{"compound": "C14H14CdN4O4", "space_group": "P-1, triclinic", "method": "ML-r2SCAN+rVV10", "shear modulus [GPa]": 6.6}
{"compound": "WZr5N5", "space_group": "C2/m, monoclinic", "method": "ML-DFT (r2SCAN)", "shear modulus [GPa]": 138}